* MgIn2Se4 in P-42m: ML-r²SCAN+rVV10 effective mass of holes 0.99 m_0
* KNa2InSbSe4 in P21: ML-r²SCAN+rVV10 effective mass of holes 2.52 m_0